Output of a DFT surrogate (not simulated directly):

ML-r²SCAN run on Be in Ni at 450 K finished: free energy of grain boundary segregation = -0.39 eV
ML-r²SCAN run on ScTcAl(121) slab in Imma finished: E_vac − EF = 3.92 eV
ML-r²SCAN run on Cr3In4Ge2Pt3 in I4/mcm finished: Drude plasma energy ħΩ_p = 2.80 eV
ML-GGA-PBEsol run on Rh8Ga in I4/m finished: intrinsic resistivity at 300 K = 31.9 μΩ cm